# Predictions of a model fitted to DFT for known or invented materials

Task: estimate the ML-r2SCAN, quasi-harmonic to first order result for TbBTe3 (space group C2/c, No. 15).
Answer: mean linear thermal expansion at 300 K by r2SCAN 13.5 10⁻⁶/K

Task: estimate the ML-r2SCAN, quasi-harmonic to first order result for MgRu2P (space group Cmcm, No. 63).
Answer: mean linear thermal expansion at 300 K by r2SCAN 9.0 10⁻⁶/K